NbV3(PO4)6 in P1
functional: ML-r²SCAN+U
modulus of rigidity: 46 GPa

Sc5CuSnCd2 in Cmcm
functional: ML-DFT (r2SCAN)
modulus of rigidity: 36 GPa

B2CCa6Pd18Sn3 in R-3m, #166
functional: ML-DFT (r2SCAN)
modulus of rigidity: 35 GPa

Fe3Ni24PdTc in C2/m, #12
functional: ML-DFT (r2SCAN)
modulus of rigidity: 98 GPa

MnPd4 in I4/m
functional: ML-r²SCAN+rVV10
modulus of rigidity: 59 GPa

CaIr5Pd3 in Cmcm, #63
functional: ML-DFT (r2SCAN)
modulus of rigidity: 83 GPa

BaRhAl3 in I4mm
functional: ML-DFT (r2SCAN)
modulus of rigidity: 27 GPa

BaMn2O4 in P2_1/c, #14
functional: ML-r²SCAN+U
modulus of rigidity: 42 GPa

Br4GdRb in P4/nbm, #125
functional: ML-r²SCAN+rVV10
modulus of rigidity: 9 GPa

Cu5GeMo2Tc4Zr4 in P312, #149
functional: ML-DFT-PBEsol
modulus of rigidity: 65 GPa

RhRu3V4 in P4/mmm, #123
functional: ML-DFT (r2SCAN)
modulus of rigidity: 90 GPa

CuMoTi6 in I4/mmm, #139
functional: ML-DFT (r2SCAN)
modulus of rigidity: 46 GPa

Mn4W3Zr in Im-3m, #229
functional: ML-DFT (r2SCAN)
modulus of rigidity: 101 GPa

TbTi4N6 in Pmmm
functional: ML-DFT (r2SCAN)
modulus of rigidity: 148 GPa

Cd2GeO4 in Pnma, #62
functional: ML-DFT (r2SCAN)
modulus of rigidity: 35 GPa

Al3CaNi in Amm2, #38
functional: ML-DFT (r2SCAN)
modulus of rigidity: 51 GPa

Ge3Hf2Sc10Zr in Pbam, #55
functional: ML-DFT (r2SCAN)
modulus of rigidity: 48 GPa

Co2NZn in R3m, #160
functional: ML-DFT (r2SCAN)
modulus of rigidity: 82 GPa

InNi6Pd8 in Cmmm, #65
functional: ML-DFT (r2SCAN)
modulus of rigidity: 62 GPa

Ba2Cd2Mg2NiO7 in R-3m, #166
functional: ML-DFT (r2SCAN)
modulus of rigidity: 54 GPa

ScYFeSiO6 in P21
functional: ML-r²SCAN+U
modulus of rigidity: 84 GPa

CaPdSr in P2_1/c, #14
functional: ML-DFT (r2SCAN)
modulus of rigidity: 13 GPa

Al6B3Fe9Ge in C2, #5
functional: ML-DFT (r2SCAN)
modulus of rigidity: 93 GPa

Fe7NiPd9 in Cm, #8
functional: ML-DFT (r2SCAN)
modulus of rigidity: 57 GPa